1. Cu3Sn8Bi8P4Ru [P1]: ML-HSEsol formation energy 0.05 eV per atom
2. Y2Sb6As2Ir [P-4m2]: ML-r²SCAN formation energy -0.53 eV per atom
3. Al7ScW12O48 [P1]: ML-r²SCAN formation energy -2.64 eV per atom
4. MnPd9Cu2 [P4/mmm]: ML-r²SCAN formation energy -0.16 eV per atom